The following values are all machine-learning estimates of the named functional's results, rather than calculations or measurements. Some random noise has been added.

The ML-estimated r2SCAN prediction for the interface segregation energy (referenced to the dopant inside the semiconductor, negative if the best interface site attracts it) of the Ag interstitial at the interface of Ge(110) with an overlayer of Lu3Si5 (AlB2 type with ordered vacancies) (remark: an idealized interface) is -1.8 eV.
In the case of substitutional P at the Ta2Co (relaxed from COD 1524529)/Si(001) interface (remark: an idealized interface), the interfacial segregation energy from ML-estimated r2SCAN is about -0.49 eV.
With exchange and correlation described by ML-estimated r2SCAN, the segregation energy per dopant atom for substitutional Sb on the Si site in the interfacial region of VGe2 (CrSi2 type)/Si(111) (remark: an idealized interface) is -0.8 eV.
For the work of separation (relaxed separated slabs minus the joined interface, per unit area, with the impurity on its preferred side) of RuAl(110) on YF3(111) (β-YF3 structure) with 5.9e14 S atoms per square centimetre between them (remark: not checked against measurements), ML-estimated r2SCAN yields 0.0 J/m2.
Next is W(110) on rock salt-type TaN(001) with H at a dose of 1.4e15 cm^-2 where the two meet (remark: not checked against measurements), where ML-estimated r2SCAN puts the relaxed interfacial work of separation at 1.6 J/m2.
For a system consisting of the nearest-neighbour configuration of the As_O substitutional defect and Al occupying one In site in bixbyite In2O3 (remark: all defects neutral), the ML-estimated HSE06 pair binding energy is -0.6 eV.
According to ML-estimated r2SCAN+rVV10, the relaxed separation energy per unit area for an overlayer of Au(111) on monoclinic tungsten trioxide-type WO3(001) with H at an areal density of 12.0 nm^-2 at the buried interface (remark: this method failed a lab check: a work of adhesion's change between two substrates) equals about 0.38 J/m2.
According to ML-estimated HSE06, the pairwise binding energy for the first-neighbour pair formed by the C-on-Ca substitution and the Mo interstitial in CaF2 (remark: all defects neutral) equals 5.34 eV.
Going by ML-estimated HSE06, the trapping energy (energy released when the neutral cluster binds one more neutral interstitial) for an extra Fe atom between lattice sites trapped by the vacancy-centred PV cluster in Si (Fd-3m) should be 4.1 eV.
Density functional theory with ML-estimated HSE06 puts the pair binding strength (energy by which the neutral pair lies below its separate neutral constituents) for Nb substituting for Si adjacent to Be occupying one Si site in Si (Fd-3m) at 1.8 eV.
ML-estimated HSE06 | the 1NN complex of Sb at a site normally held by F with Ti occupying one Ca site in fluorite CaF2 (remark: all defects neutral) | pair binding energy | 5.3 eV
Result for GaN with an extra Cu atom between lattice sites sitting right next to the Pd-on-Ga substitution, ML-estimated HSE06 level, complex binding energy (sum of the two neutral formation energies minus that of the neutral pair): 2.3 eV.
Q: What is the ML-estimated r2SCAN segregation energy (final minus initial energy as the dopant leaves the semiconductor interior for the best interface site) for Al at a site normally held by Ge at the buried interface of Pt3Sn-covered Ge(001) (remark: an idealized interface)? A: -1.1 eV.
With exchange and correlation described by ML-estimated HSE06, the defect-defect binding energy for one F atom in place of a host Ge atom with substitutional P on the Si site as its nearest neighbour in SiGe (remark: all defects neutral) is 1.44 eV.
